| Compound | Space group | Functional | Electron effective mass m* [m_e] |
|---|---|---|---|
| Nd14O20Se | P-3 | ML-r2SCAN+U | 0.88 |
| CsCuNpO3 | Cmcm | ML-DFT-r2SCAN | 2.60 |
| Bi2WO7 | Pc | ML-DFT-r2SCAN | 1.27 |
| MnIn(BO3)2 | P-1 | ML-r2SCAN+U | 7.2 |
| Ta2V4O9 | R-3 | ML-r2SCAN+U | 5.1 |
| Rb4SbU3S12 | P21 | ML-r2SCAN+rVV10 | 12.0 |
| Rb2Ba6Sn3Au2F32 | Pc | ML-DFT-r2SCAN | 18.7 |
| C8H12CdN6S4 | P21/c | ML-r2SCAN+rVV10 | 4.5 |
| PbNi(BO3)2 | R-3 | ML-DFT-r2SCAN | 0.79 |
| ordered K0.5Na0.5FePdO4 | P21/c | ML-r2SCAN+U | 3.2 |
| Mg21V2O24 | P2/m | ML-DFT-r2SCAN | 23.1 |
| PC4O4·2H2O | R-3 | ML-r2SCAN+U+rVV10 | 6.7 |